Approximate values from a learned model for known or invented materials

ML-r2SCAN+rVV10 run on Ni(111)/TiO2-terminated cubic perovskite-structured BaTiO3(001) finished: interlayer distance at the interface = 1.95 angstrom
ML-r²SCAN run on B16TeSe15 (space group Cm) finished: vibrational free energy F_vib at T = 200 K = 64.6 meV atom⁻¹
ML-HSE run on PtSnO3 (space group I4/m) finished: magnetization M = 0.000 Bohr magnetons per atom
ML-r²SCAN run on YNb2Ni (space group R-3m) finished: logarithmic derivative of the magnetic moment with respect to volume = 4.62
ML-r²SCAN run on Sr4AuAg (space group C2/c) finished: E_coh with spin-orbit coupling = 2.62 eV atom⁻¹
ML-r2SCAN+rVV10 run on Ta2PdSe2S4 (space group C2/m) finished: E_ZPE = 39.2 meV atom⁻¹
ML-r²SCAN run on Ca2ZnPd4Sn3 (space group P-4m2) finished: product of resistivity and electron mean free path along the most favourable axis = 11.3 ×10⁻¹⁶ Ω m²
ML-r²SCAN run on Sc2AuFe3 (space group Pmm2) finished: imaginary part of the dielectric constant due to interband transitions at 1.25 eV = 29.6